At the ML-DFT (r2SCAN) level, the Rh_Si + Si_Rh antisite pair in rhodium silicide (Rh₃Si₄) in Pnma (charge: 0) shows an energy cost of swapping two nearby atoms of 2.30 eV.
At the ML-DFT (r2SCAN) level, the Be_Se + Se_Be antisite pair in zinc beryllium selenide (ZnBeSe₂) in Cm (charge: 0) shows an energy cost of swapping two nearby atoms of 7.20 eV.
According to ML-r2SCAN+U, the W_Fe + Fe_W antisite pair in tungsten iron oxide (W₃FeO₇) in P2₁ (charge: 0) has an energy cost of swapping two nearby atoms of 1.62 eV.
According to ML-DFT (r2SCAN), the Ag_Ti + Ti_Ag antisite pair in intermetallic TiAg₂ in I4/mmm (charge: 0) has an energy cost of swapping two nearby atoms of 1.31 eV.
At the ML-DFT (r2SCAN) level, Fe and Mo on each other's sites in Mo4Fe2N in Fd-3m (charge: 0) shows an energy cost of swapping two nearby atoms of 0.91 eV.
According to ML-DFT (r2SCAN), Mo and Ge on each other's sites in Mn2MoGe in I4/mmm (charge: 0) has an energy cost of swapping two nearby atoms of 1.32 eV.
According to ML-DFT (r2SCAN), Ru and B on each other's sites in YFeRuB2 in I-4m2 (charge: 0) has an energy cost of swapping two nearby atoms of 2.20 eV.
According to ML-DFT (r2SCAN), the Ni_Sn + Sn_Ni antisite pair in intermetallic ScSnNi in Cmcm (charge: 0) has an energy cost of swapping two nearby atoms of 2.12 eV.
At the ML-DFT (r2SCAN) level, the Pt_Si + Si_Pt antisite pair in terbium platinum silicide (TbPt₂Si₂) in P4/nmm (charge: 0) shows an energy cost of swapping two nearby atoms of 1.53 eV.
At the ML-DFT (r2SCAN) level, the Co_Be + Be_Co antisite pair in cobalt beryllium germanide (Co₄Be₃Ge) in P4/mmm (charge: 0) shows an energy cost of swapping two nearby atoms of 0.64 eV.
At the ML-r2SCAN+U level, the Ga_Co + Co_Ga antisite pair in cerium cobalt gallium oxide (CeCo₃Ga₄O₁₂) in Im3̄ (charge: 0) shows an energy cost of swapping two nearby atoms of 0.35 eV.
According to ML-DFT (r2SCAN), the Rh_K + K_Rh antisite pair in potassium rhodium fluoride (KRhF₄) in I4₁/a (charge: 0) has an energy cost of swapping two nearby atoms of 3.35 eV.
According to ML-DFT (r2SCAN), the Au_Sc + Sc_Au antisite pair in intermetallic ScAgAu in I4mm (charge: 0) has an energy cost of swapping two nearby atoms of 2.36 eV.
At the ML-r2SCAN+rVV10 level, the Zn_Mg + Mg_Zn antisite pair in ordered Mg₀.₅Zn₀.₂₅Cd₀.₂₅Te in P4̄m2 (charge: 0) shows an energy cost of swapping two nearby atoms of -0.08 eV.
At the ML-DFT (r2SCAN) level, the Ba_Pb + Pb_Ba antisite pair in barium lead titanium oxide (BaPbTi₂O₆) in I4mm (charge: 0) shows an energy cost of swapping two nearby atoms of -0.08 eV.
At the ML-DFT (r2SCAN) level, the Fe_Sb + Sb_Fe antisite pair in calcium iron antimonide (Ca₆FeSb₂) in P6̄2m (charge: 0) shows an energy cost of swapping two nearby atoms of 1.65 eV.
According to ML-DFT (r2SCAN), Li and Mn on each other's sites in Ti2MnLiNb2O2 in P-4m2 (charge: 0) has an energy cost of swapping two nearby atoms of 0.11 eV.
At the ML-DFT (r2SCAN) level, Rh and Ta on each other's sites in TaRh2 in Pnma (charge: 0) shows an energy cost of swapping two nearby atoms of 2.33 eV.
At the ML-DFT (r2SCAN) level, the Sn_Zn + Zn_Sn antisite pair in intermetallic NiZnSn in F4̄3m (charge: 0) shows an energy cost of swapping two nearby atoms of 0.63 eV.
According to ML-DFT (r2SCAN), Zn and Cu on each other's sites in Ca2Cu2Zn in C2/c (charge: 0) has an energy cost of swapping two nearby atoms of 0.18 eV.
According to ML-DFT (r2SCAN), V and Pd on each other's sites in V3Pd5 in Cmmm (charge: 0) has an energy cost of swapping two nearby atoms of 0.47 eV.
At the ML-DFT (r2SCAN) level, the Pd_Sc + Sc_Pd antisite pair in scandium palladium silicide (ScPd₂Si) in Fm3̄m (charge: 0) shows an energy cost of swapping two nearby atoms of 1.21 eV.
At the ML-DFT (r2SCAN) level, the La_Ca + Ca_La antisite pair in calcium lanthanum oxide (Ca₂La₂O₅) in P2₁/c (charge: 0) shows an energy cost of swapping two nearby atoms of 0.37 eV.
At the ML-DFT (r2SCAN) level, the Pd_Sn + Sn_Pd antisite pair in intermetallic TiPd₂Sn in Pnma (charge: 0) shows an energy cost of swapping two nearby atoms of 1.22 eV.
According to ML-r2SCAN+U, the Al_Hf + Hf_Al antisite pair in aluminum hafnium fluoride (AlHfF₆) in I4/mmm (charge: 0) has an energy cost of swapping two nearby atoms of 1.88 eV.
According to ML-DFT (r2SCAN), the Ag_Pb + Pb_Ag antisite pair in Ce₂Sm₃In₂Ag₅Pb₃ in P1̄ (charge: 0) has an energy cost of swapping two nearby atoms of 0.44 eV.
According to ML-DFT (r2SCAN), the S_Mg + Mg_S antisite pair in Ag₂MgAsS₄ in I4̄ (charge: 0) has an energy cost of swapping two nearby atoms of 2.16 eV.
At the ML-DFT (r2SCAN) level, Mg and Ge on each other's sites in Zn2MgGe2O7 in P-421m (charge: 0) shows an energy cost of swapping two nearby atoms of 2.16 eV.
At the ML-r2SCAN+U level, the Mg_Ni + Ni_Mg antisite pair in zinc magnesium nickel fluoride (ZnMgNiF₆) in P3̄1c (charge: 0) shows an energy cost of swapping two nearby atoms of 0.05 eV.
According to ML-DFT (r2SCAN), the Rh_Ba + Ba_Rh antisite pair in intermetallic BaRh in Pm3̄m (charge: 0) has an energy cost of swapping two nearby atoms of 3.68 eV.
At the ML-DFT (r2SCAN) level, the Zn_Ta + Ta_Zn antisite pair in intermetallic TaZn₃ in Pmmn (charge: 0) shows an energy cost of swapping two nearby atoms of 1.95 eV.
At the ML-DFT (r2SCAN) level, the Ga_Cu + Cu_Ga antisite pair in intermetallic CuNiGa in P6̄2m (charge: 0) shows an energy cost of swapping two nearby atoms of 0.49 eV.